Surrogate-model predictions

We ran ML-estimated HSE06 on the Na–Cu complex (Na(i)–Cu(i)) in α-quartz silicon(IV) oxide and found that its binding energy (positive if they attract) (Cu_i(+2) + Na_i(+1) → Cu_i–Na_i(+3)) is -1.44 eV.
When migration of the Br(O)–V(O) pair in bixbyite indium sesquioxide (q = +1) is calculated with ML-predicted r2SCAN, the migration barrier is 2.67 eV.
When B hopping between interstitial positions in α-quartz germanium oxide (q = -1) is calculated with ML-r2SCAN, the migration barrier is 2.12 eV.
We ran surrogate r2SCAN on C hopping between interstitial positions in θ-aluminium oxide (q = +2) and found that its migration barrier is 1.2 eV.
We ran surrogate HSE06 on the N–B complex (N(i)–B(Si)) in diamond cubic elemental silicon in Fd-3m and found that its binding energy (positive if they attract) (B_Si(-1) + N_i(+1) → B_Si–N_i(0)) is 1.24 eV.
When the N–Fe complex (N(i)–Fe(i)) in monoclinic hafnium dioxide in P21/c is calculated with estimated HSE06 (remark: shallow levels aren't counted), the transition level above valence band (-2/-3) is 4.48 eV.
We ran ML-estimated HSE06 on Si on O's site next to Zr on Zn's site in InGaZnO4 in P2/m (an ordered alloy) (remark: shallow levels aren't counted) and found that its transition level above valence band (+2/0) is 1.79 eV.
When C hopping between interstitial positions in monoclinic zirconium oxide (q = +2) is calculated with ML-predicted r2SCAN, the migration barrier is 1.24 eV.
We ran surrogate HSE06 on the Ta–Cd complex (Ta(Sn)–Cd(Sn)) in tetragonal rutile tin(IV) oxide and found that its binding energy (positive if they attract) (between neutral defects) is 2.94 eV.
We ran ML-HSE06 on As hopping between interstitial positions in garnet Y3Al5O12 (q = +1) and found that its migration barrier is 0.81 eV.
When Sn on Ti's site next to interstitial Cr in rutile TiO2 in P42/mnm is calculated with surrogate HSE06 (remark: shallow levels aren't counted), the transition level above valence band (+4/+3) is 0.11 eV.
When N migration by the interstitial mechanism in SiC in F-43m (3C, charge +2) is calculated with surrogate HSE06, the migration barrier is 2.77 eV.